Surrogate-model predictions

the cubic TaN(100)/hexagonal InN(101̄0) interface was studied in surrogate r²SCAN+rVV10 (remark: this method failed a lab check: work of separation), where its interface separation energy equals 2.3 J m⁻².

the orthorhombic NiSi(011)/rhombohedral RbTmS₂(101̄1) interface was studied in surrogate r²SCAN+rVV10 (remark: this method failed a lab check: work of separation), where its interface separation energy equals 1.01 J m⁻².